Estimated by a model fitted to DFT

crystal & method & remark & work of separation [J/m²] \\
\hline
TiAl(101) on top of Ca-terminated CaSnO3(010) & ML-r2SCAN+rVV10 & this method failed a lab check: a work of adhesion's change between two substrates & 1.54 \\
monoclinic TaSb2(001) on a cubic LaN(100) substrate & ML-r2SCAN+rVV10 & this method failed a lab check: work of separation & 1.98 \\
cubic ZrN(100) on a TaN(10-10) (P-6m2) substrate & ML-r2SCAN+rVV10 & - & 2.2 \\
F-43m ScNiBi(110) on Pa-3 ZnSe2(110) & ML-r2SCAN+rVV10 & - & 2.19 \\
cubic LaCd(100) on a cubic RbBr(100) substrate & ML-r2SCAN+rVV10 & this method failed a lab check: work of separation & 0.35 \\
cubic ScAs(100) on a cubic TaN(100) substrate & ML-r2SCAN+rVV10 & - & 1.52 \\
Pmc21 AlGaN2(010) [wurtzite (10-10)] on P-3m1 SrZn2P2(10-11) & ML-r2SCAN+rVV10 & - & 0.99 \\
orthorhombic CaTi2O4(001) on a tetragonal Sn(100) substrate & ML-r2SCAN+rVV10 & - & 1.43 \\
hexagonal Ti2AlC(0001) on a cubic PtSn2(111) substrate & ML-r2SCAN+rVV10 & - & 2.91 \\
InSe(0001) (P6_3/mmc) on an orthorhombic BaCO3(100) substrate & ML-r2SCAN+rVV10 & - & 0.24 \\
hexagonal InGaO3(0001) on a tetragonal TbPO4(110) substrate & ML-r2SCAN+rVV10 & - & 0.92 \\
P4/mmm MnPt(001) on Pm-3m Cu3Au(110) & ML-r2SCAN+rVV10 & - & 3.12 \\
tetragonal Zr9S2(001) on a cubic SrSe(100) substrate & ML-r2SCAN+rVV10 & this method failed a lab check: work of separation & 1.08 \\
cubic V(100) on a tetragonal V3S(110) substrate & ML-r2SCAN+rVV10 & - & 4.03 \\
trigonal Ba3MgNb2O9(0001) on a hexagonal BN(0001) substrate & ML-r2SCAN+rVV10 & - & 0.51 \\
TiAl(101) on Ga2O3(010) (β-gallia structure) & ML-r2SCAN+rVV10 & this method failed a lab check: a work of adhesion's change between two substrates & 3.07 \\
tetragonal FePt(001) on a cubic ScPt3(110) substrate & ML-r2SCAN+rVV10 & - & 4.6 \\
TiN(001) on Mo-ended SrMoO3(001) (cubic perovskite structure) & ML-r2SCAN+rVV10 & this method has passed no lab check, and failed one on pairs that react & 1.87 \\
tetragonal TiAl3(001) on an orthorhombic Sr2Sn(001) substrate & ML-r2SCAN+rVV10 & this method failed a lab check: work of separation & 1.49 \\
Tl(0001) on top of ZnWO4(010) & ML-r2SCAN+rVV10 & this method failed a lab check: a work of adhesion's change between two substrates & 0.5 \\
tetragonal BaNb7O9(001) on a cubic Pt(100) substrate & ML-r2SCAN+rVV10 & - & 2.26 \\
P4/mmm MnPt(001) on R-3m CaCN2(01-12) & ML-r2SCAN+rVV10 & this method failed a lab check: work of separation & 0.73 \\
Au(001) on Mo2N(101) (anti-anatase structure) & ML-r2SCAN+rVV10 & this method has passed no lab check, and failed one on pairs that react & 2.51 \\
rhombohedral NaScO2(0001) on a tetragonal TbVO4(100) substrate & ML-r2SCAN+rVV10 & - & 0.67 \\
orthorhombic CaAg(111) on a cubic Ir2P(100) substrate & ML-r2SCAN+rVV10 & - & 3.19 \\
tetragonal In(110) on an orthorhombic Hf3AlN(001) substrate & ML-r2SCAN+rVV10 & - & 2.19 \\
P6/mmm CoSn(10-10) on P-6m2 ZrTe(10-10) & ML-r2SCAN+rVV10 & - & 1.18 \\
rhombohedral BaTiF6(01-12) on a cubic BaTe(100) substrate & ML-r2SCAN+rVV10 & - & 0.4 \\
tetragonal Pt2Si(101) on an orthorhombic Mg2SiO4(100) substrate & ML-r2SCAN+rVV10 & this method failed a lab check: work of separation & 0.92 \\
orthorhombic ScGe2(021) on a monoclinic MgGeO3(110) substrate & ML-r2SCAN+rVV10 & this method failed a lab check: work of separation & 0.97 \\
hexagonal YCu5(10-10) on an orthorhombic BaCu4S3(010) substrate & ML-r2SCAN+rVV10 & this method failed a lab check: work of separation & 1.63 \\
tetragonal SrGa4(112) on a monoclinic TiO(20-1) substrate & ML-r2SCAN+rVV10 & - & 1.53 \\